Calculated results with some random noise added

* monoclinic HfO2, Nb on Hf's site next to a vacancy of O: approximate HSE06 energy gain upon Nb_Hf(-1) + v_O(-1) → Nb_Hf–v_O(-2) 0.77 eV